Rough figures, taken from calculations and perturbed at random.

System: Na migration by the interstitial mechanism in MoS2 (P63/mmc, bulk 2H, charge +1) (remark: r2SCAN's barrier changed by -0.16 eV from the smaller supercell to the larger, so it may not be converged in the cell's size); functional: approximate r²SCAN; E_mig within the (0 0 1) plane: about 1.03 eV.
Evaluating the Schottky barrier to the conduction band for tetragonal FePt(001) on top of cubic PtP2(100) (remark: this method failed a lab check: a barrier's change between two metals on one substrate) with approximate r2SCAN+rVV10 with HSE06 band edges gives 0.90 eV.
In approximate r²SCAN, the diffusion activation energy Q associated with diffusion of the Ta_Ru-V_Ru complex in hexagonal Ru (P63/mmc, hcp) is 5.28 eV.
We consider tetragonal AlInP2(100) [zincblende (110)] with a tetragonal Cu2S(100) overlayer, for which the approximate r2SCAN+rVV10 W_sep is 1.04 J m-2.
For reference, the approximate r2SCAN+rVV10 W_sep for a Re(0001) coating on K-terminated KMgF3(001) (remark: this method failed a lab check: a work of adhesion's change between two substrates) is 0.54 J m-2.
The complex binding energy for O_i (q = -1) + O_i (q = -1) → (O_i-O_i) (q = -2) (positive = bound) obtained with approximate r²SCAN for the O_i–O_i pair in low quartz (SiO2) is 0.4 eV.
If approximate HSE is used for the La_Zr–Ca_Zr pair in monoclinic ZrO2 (P21/c) (remark: the host may rearrange around Ca_Zr–La_Zr(0); the host may rearrange around Ca_Zr(0)), the resulting complex binding energy for neutral defects (positive = bound) is about 0.7 eV.
